Machine-learning estimates, not calculations

{"formula": "Pnma CaZrO3(010) on R-3m Al4C3(0001)", "xc": "ML-estimated r²SCAN+rVV10", "work per unit area to separate the interface into two free surfaces [J/m^2]": 1.49}
{"formula": "Pd (100)/ErMg (100)", "xc": "ML-estimated r²SCAN+rVV10", "work per unit area to separate the interface into two free surfaces [J/m^2]": 4.56}
{"formula": "Re (10-11)/Mo5Ge3 (110)", "xc": "ML-estimated r²SCAN+rVV10", "work per unit area to separate the interface into two free surfaces [J/m^2]": 5.22}
{"formula": "Co2Si (101)/Nb3B2 (111)", "xc": "ML-estimated r²SCAN+rVV10", "work per unit area to separate the interface into two free surfaces [J/m^2]": 5.04}
{"formula": "Fm-3m HfC(100) on P42/mnm MgSb2O6(100)", "xc": "ML-estimated r²SCAN+rVV10", "remark": "this method failed a lab check: work of separation", "work per unit area to separate the interface into two free surfaces [J/m^2]": 1.94}
{"formula": "TaB (111)/CoSn2 (110)", "xc": "ML-estimated r²SCAN+rVV10", "work per unit area to separate the interface into two free surfaces [J/m^2]": 3}
{"formula": "Fd-3m SrPd2(100) on Pm-3m CuAu3(110)", "xc": "ML-estimated r²SCAN+rVV10", "work per unit area to separate the interface into two free surfaces [J/m^2]": 2.8}
{"formula": "ScAl3 (111)/SiO2 (101) [P41212]", "xc": "ML-estimated r²SCAN+rVV10", "remark": "this method failed a lab check: work of separation", "work per unit area to separate the interface into two free surfaces [J/m^2]": 2.5}
{"formula": "Pm-3m ThRh3(111) on R-3c InF3(01-12)", "xc": "ML-estimated r²SCAN+rVV10", "remark": "this method failed a lab check: work of separation", "work per unit area to separate the interface into two free surfaces [J/m^2]": 1.79}
{"formula": "HfH2 (101)/K2MgH4 (001)", "xc": "ML-estimated r²SCAN+rVV10", "remark": "this method failed a lab check: work of separation", "work per unit area to separate the interface into two free surfaces [J/m^2]": 0.58}
{"formula": "CaPtF6 (01-12)/AgGaTe2 (101)", "xc": "ML-estimated r²SCAN+rVV10", "work per unit area to separate the interface into two free surfaces [J/m^2]": 0.4}
{"formula": "Pm-3m RbAu(110) on Cmcm InVO4(010)", "xc": "ML-estimated r²SCAN+rVV10", "work per unit area to separate the interface into two free surfaces [J/m^2]": 0.81}
{"formula": "LaZn (111)/LaMg3 (111)", "xc": "ML-estimated r²SCAN+rVV10", "work per unit area to separate the interface into two free surfaces [J/m^2]": 2.23}
{"formula": "Au (001) on a C54-structured TiSi2 (010) substrate", "xc": "ML-estimated r²SCAN+rVV10", "remark": "this method has passed no lab check, and failed one on pairs that react", "reversible work per unit area to separate the interface into two free surfaces [J/m^2]": 2.67}
{"formula": "Na (100)/CoGa3 (100)", "xc": "ML-estimated r²SCAN+rVV10", "work per unit area to separate the interface into two free surfaces [J/m^2]": 1.35}
{"formula": "MoSe2 (0001)/ScPdSb (110)", "xc": "ML-estimated r²SCAN+rVV10", "work per unit area to separate the interface into two free surfaces [J/m^2]": 0.57}
{"formula": "YIr2 (111)/WSi2 (110)", "xc": "ML-estimated r²SCAN+rVV10", "work per unit area to separate the interface into two free surfaces [J/m^2]": 3.93}
{"formula": "Cu (001) on a LaInO3 (001) substrate", "xc": "ML-estimated r²SCAN+rVV10", "remark": "this method failed a lab check: a work of adhesion's change between two substrates", "reversible work per unit area to separate the interface into two free surfaces [J/m^2]": 1.52}
{"formula": "Pd (001) on an α-cristobalite-structured SiO2 (001) substrate", "xc": "ML-estimated r²SCAN+rVV10", "remark": "this method failed a lab check: a work of adhesion's change between two substrates", "reversible work per unit area to separate the interface into two free surfaces [J/m^2]": 1.7}
{"formula": "HgPo (110)/Hf3Al3C5 (0001)", "xc": "ML-estimated r²SCAN+rVV10", "work per unit area to separate the interface into two free surfaces [J/m^2]": 2.22}
{"formula": "Ti (0001) on a Ta2C (0001) substrate", "xc": "ML-estimated r²SCAN+rVV10", "remark": "this method has passed no lab check, and failed one on pairs that react", "reversible work per unit area to separate the interface into two free surfaces [J/m^2]": 5.1}
{"formula": "Imma BaAg2(011) on Fm-3m LuN(100)", "xc": "ML-estimated r²SCAN+rVV10", "remark": "this method failed a lab check: work of separation", "work per unit area to separate the interface into two free surfaces [J/m^2]": 0.65}
{"formula": "Ta5B6 (010)/NiGe (101)", "xc": "ML-estimated r²SCAN+rVV10", "work per unit area to separate the interface into two free surfaces [J/m^2]": 4.35}
{"formula": "ZrTe (11-20)/ZrH2 (112)", "xc": "ML-estimated r²SCAN+rVV10", "work per unit area to separate the interface into two free surfaces [J/m^2]": 1.62}
{"formula": "R-3m Ti8C5(01-12) on Pm-3m Na3OCl(100)", "xc": "ML-estimated r²SCAN+rVV10", "remark": "this method failed a lab check: work of separation", "work per unit area to separate the interface into two free surfaces [J/m^2]": 2.05}
{"formula": "Tl (0001)/Y2BiO2 (001)", "xc": "ML-estimated r²SCAN+rVV10", "work per unit area to separate the interface into two free surfaces [J/m^2]": 1.72}
{"formula": "Cu3Sn (001)/LiPd (10-10)", "xc": "ML-estimated r²SCAN+rVV10", "work per unit area to separate the interface into two free surfaces [J/m^2]": 2.95}
{"formula": "Cu2ZnSnS4 (001)/Ca4Bi2O (001)", "xc": "ML-estimated r²SCAN+rVV10", "work per unit area to separate the interface into two free surfaces [J/m^2]": 0.97}
{"formula": "P63/mmc Zr(0001) on Pnma LaInO3(100)", "xc": "ML-estimated r²SCAN+rVV10", "remark": "this method failed a lab check: work of separation", "work per unit area to separate the interface into two free surfaces [J/m^2]": 3.7}
{"formula": "Fm-3m PtSn2(110) on Fm-3m HoS(100)", "xc": "ML-estimated r²SCAN+rVV10", "work per unit area to separate the interface into two free surfaces [J/m^2]": 1.31}
{"formula": "Fd-3m LaMg2(100) on Fm-3m Ac(100)", "xc": "ML-estimated r²SCAN+rVV10", "work per unit area to separate the interface into two free surfaces [J/m^2]": 1.49}
{"formula": "Co2MnSi (111)/PdCoO2 (0001)", "xc": "ML-estimated r²SCAN+rVV10", "work per unit area to separate the interface into two free surfaces [J/m^2]": 4.76}